Approximate values from a learned model (not calculations)

Al2Pd4Pt3 (space group C2/m) by ML-r2SCAN => elastic constant (C33) 281 GPa